Estimated by a model fitted to DFT

NdTe (100)/GeS (100) stack / ML-predicted r²SCAN+rVV10 (remark: this method failed a lab check: work of separation) / ideal work of separation (W_sep) 0.74 J/m²
NbTe4 (111)/FeRh (100) stack / ML-predicted r²SCAN+rVV10 / ideal work of separation (W_sep) 2.42 J/m²